Surrogate-model predictions

With ML-estimated r²SCAN+rVV10, we obtain for Fm-3m Ca(100) on C2/m Al2O3(100) (remark: this method failed a lab check: work of separation) a work of separation of 0.51 J m-2. With ML-estimated r²SCAN+rVV10, we obtain for Ir4Si5 (001) on Yb (110) a work of separation of 2.64 J m-2. With ML-estimated r²SCAN+rVV10, we obtain for Ni2Ge (001) on FeSi2 (010) (remark: this method failed a lab check: work of separation) a work of separation of 3.43 J m-2. With ML-estimated r²SCAN+rVV10, we obtain for Zr (10-11) on ThO2 (110) (remark: this method failed a lab check: work of separation) a work of separation of 1.64 J m-2. Calculations on Ta-terminated aluminium diboride-structured TaB2 (0001) with a CuPd (110) overlayer with ML-estimated r²SCAN+rVV10 (remark: this method has passed no lab check, and failed one on pairs that react) yield a work of separation of 4.85 J m-2. Calculations on I4/mcm Co2B(101) on P-3m1 HfSe2(0001) with ML-estimated r²SCAN+rVV10 (remark: this method failed a lab check: work of separation) yield a work of separation of 1.04 J m-2. Calculations on Pmn21 AgCd2GaS4(010) on C2/c PrNbO4(22-1) with ML-estimated r²SCAN+rVV10 yield a work of separation of 0.92 J m-2. With ML-estimated r²SCAN+rVV10, we obtain for YSi (111) on HfSiS (001) a work of separation of 0.99 J m-2. Calculations on CoSn2 (110) on PrMg (100) with ML-estimated r²SCAN+rVV10 yield a work of separation of 2.78 J m-2. Calculations on Fd-3m LaPt2(111) on P63/mmc MoTe2(0001) with ML-estimated r²SCAN+rVV10 (remark: this method failed a lab check: work of separation) yield a work of separation of 1.27 J m-2. With ML-estimated r²SCAN+rVV10, we obtain for Fd-3m ZrW2(110) on Cmc21 HfGeTe4(010) (remark: this method failed a lab check: work of separation) a work of separation of 2.17 J m-2. With ML-estimated r²SCAN+rVV10, we obtain for B13C2 (01-12) on Cu3VSe4 (110) (remark: this method failed a lab check: work of separation) a work of separation of 1.36 J m-2.